Estimates for ideal, clean interfaces

LiPd (0001) (P-6m2) with a Cs (111) (Im-3m) overlayer | surrogate r2SCAN+rVV10 | work of separation W_sep 1.4 J/m^2
La3TaO7 (001) (Cmcm) with an YAg (100) (Pm-3m) overlayer | surrogate r2SCAN+rVV10 (remark: this method failed a lab check: work of separation) | work of separation W_sep 2.1 J/m^2
NiAl (110) (Pm-3m) with a Ta2C (01-11) (P-3m1) overlayer | surrogate r2SCAN+rVV10 | work of separation W_sep 3.3 J/m^2
AlN (10-10) (P63mc) with a Sr4P2O (001) (I4/mmm) overlayer | surrogate r2SCAN+rVV10 | work of separation W_sep 2.1 J/m^2
NbIr3 (111) (Pm-3m) with a Fe (100) (Im-3m) overlayer | surrogate r2SCAN+rVV10 | work of separation W_sep 4.7 J/m^2
Er (0001) (P63/mmc) with a Ti (10-10) (P63/mmc) overlayer | surrogate r2SCAN+rVV10 | work of separation W_sep 3.1 J/m^2
V2GaC (0001) (P63/mmc) with a TbTe (100) (Fm-3m) overlayer | surrogate r2SCAN+rVV10 | work of separation W_sep 2.3 J/m^2
CsPbBr3 (110) (Pm-3m) with a NiAl (110) (Pm-3m) overlayer | surrogate r2SCAN+rVV10 (remark: this method failed a lab check: work of separation) | work of separation W_sep 0.5 J/m^2
BaNiO3 (10-10) (P63/mmc) with a WN (10-10) (P-6m2) overlayer | surrogate r2SCAN+rVV10 (remark: this method failed a lab check: work of separation) | work of separation W_sep 0.5 J/m^2
Pd4S (110) (P-421c) with an Au (100) (Fm-3m) overlayer | surrogate r2SCAN+rVV10 | work of separation W_sep 3 J/m^2
PdHg (111) (P4/mmm) with a ThRh3 (110) (Pm-3m) overlayer | surrogate r2SCAN+rVV10 | work of separation W_sep 3.2 J/m^2
Gd3BiO3 (100) (C2/m) with a LiF (100) (Fm-3m) overlayer | surrogate r2SCAN+rVV10 | work of separation W_sep 0.6 J/m^2